Properties predicted by machine learning for materials that may not exist (not simulated directly):

an ML model of a dielectric-dependent hybrid + SOC run on β-(In0.25Ga0.75)2O3–β-Al0.75In0.5Ga0.75O3 heterointerface grown on β-Al0.75In0.5Ga0.75O3(010) (remark: this method failed a lab check) finished: band offset CBM(second layer) − CBM(first layer) = 0.45 eV
an ML model of a dielectric-dependent hybrid + SOC run on Sr0.5Ca0.5SnO3/LaGaO3 on BaTiO3(001) (remark: this method failed a lab check) finished: band offset CBM(second layer) − CBM(first layer) = 1.52 eV
an ML model of a dielectric-dependent hybrid + SOC run on β-Al0.25In0.25Ga1.5O3–β-(Al0.25Ga0.75)2O3 heterointerface grown on β-In2O3(001) (remark: this method failed a lab check) finished: band offset CBM(second layer) − CBM(first layer) = 0.21 eV
an ML model of a dielectric-dependent hybrid + SOC run on β-(Al0.375Ga0.625)2O3–β-(Al0.75Ga0.25)2O3 heterointerface grown on β-Ga2O3(001) (remark: this method failed a lab check) finished: band offset CBM(second layer) − CBM(first layer) = 0.64 eV
an ML model of a dielectric-dependent hybrid + SOC run on LaSc0.75Y0.25O3/AgNbO3 on LaScO3(001) (remark: this method failed a lab check) finished: band offset CBM(second layer) − CBM(first layer) = -3.25 eV
an ML model of a dielectric-dependent hybrid + SOC run on β-Al0.25In0.25Ga1.5O3–β-(Al0.625Ga0.375)2O3 heterointerface grown on β-Al0.5Ga1.5O3(001) (remark: this method failed a lab check) finished: band offset CBM(second layer) − CBM(first layer) = 1.15 eV
an ML model of a dielectric-dependent hybrid + SOC run on β-Al0.5In0.25Ga1.25O3/β-Al1.25In0.5Ga0.25O3 on β-Ga2O3(001) (remark: this method failed a lab check) finished: band offset CBM(second layer) − CBM(first layer) = 0.24 eV
an ML model of a dielectric-dependent hybrid + SOC run on KTa0.5Nb0.5O3–Ba0.5Sr0.5Hf0.25Ti0.75O3 heterointerface grown on BaSn0.5Ti0.5O3(001) (remark: this method failed a lab check) finished: band offset CBM(second layer) − CBM(first layer) = 0.30 eV
an ML model of a dielectric-dependent hybrid + SOC run on PbSnO3–Ba0.5Ca0.5Zr0.25Hf0.75O3 heterointerface grown on Ba0.5Ca0.5Zr0.25Hf0.75O3(001) (remark: this method failed a lab check) finished: band offset CBM(second layer) − CBM(first layer) = 2.00 eV
an ML model of a dielectric-dependent hybrid + SOC run on SrSn0.25Ti0.75O3–La0.5Bi0.5ScO3 heterointerface grown on SrTiO3(001) (remark: this method failed a lab check) finished: band offset CBM(second layer) − CBM(first layer) = 0.89 eV
an ML model of a dielectric-dependent hybrid + SOC run on β-(Al0.375Ga0.625)2O3–β-AlGaO3 heterointerface grown on β-Ga2O3(010) (remark: this method failed a lab check) finished: band offset CBM(second layer) − CBM(first layer) = 0.31 eV
an ML model of a dielectric-dependent hybrid + SOC run on SrZr0.75Hf0.25O3–BaZrO3 heterointerface grown on PrScO3(001) (remark: this method failed a lab check) finished: band offset CBM(second layer) − CBM(first layer) = -0.70 eV